Machine-learning estimates for materials that may not exist (not simulated directly).

Q: What does ML-r²SCAN give for the (102) facet of orthorhombic Ag3Cu in Pmmn, #59?
A: The vacuum work function is 4.3 eV.